CdSnTe2 (R3m) by ML-HSE -> predicted bandgap energy 1.06 eV
K3CaY3Te7 (R3m) by ML-r2SCAN+rVV10 -> shear modulus G 20.4 GPa
Au₂BaO₄ (#141), (112) surface by ML-r2SCAN+U -> ionization energy 5.58 eV
glassy S-Ge-Ag (7 at.% Ge and 3 at.% Ag, balance S) by ML-r2SCAN+rVV10 (remark: a learned potential made the glass) -> formation energy E_f 0.04 eV per atom
TiMn₃ZnO₈ (#8) by ML-r2SCAN+U -> effective mass (holes) 3.00 m₀
Zr2Al (I4/mcm), (211) surface by ML-r²SCAN -> E_surf 1.79 J/m2
glassy Si-Al-Mg-Ti-O (cation ratio Si:Al:Mg:Ti = 52:25:13:10) by ML-r2SCAN+rVV10 (remark: a learned potential made the glass) -> density (d) 2.68 g cm⁻³
amorphous SiO2/HfO2 with an oxide layer of 50% Sc and 50% Th by ML-r²SCAN (remark: a learned potential made the glass; this method failed a lab check; the HfO2 is largely crystalline) -> Vt shift -0.261 V